# Output of a DFT surrogate for real and hypothetical materials

ML-DFT-r2SCAN run on AlLa5SrSe5 (R3m, #160) finished: intrinsic resistivity at 300 K = 51 μΩ·cm
ML-DFT-PBEsol run on IrRu7 (Im-3m, #229) finished: intrinsic resistivity at 300 K = 6.6 μΩ·cm